{"compound": "In0.6875Ga0.3125Sb/InAs on InAs(001)", "method": "ML-HSE06+SOC", "remark": "this method failed a lab check", "band offset VBM(In0.6875Ga0.3125Sb) − VBM(InAs) [eV]": 0.85}
{"compound": "WPd72Si23", "space_group": "P1", "method": "ML-r2SCAN meta-GGA", "bulk elastic modulus [GPa]": 178}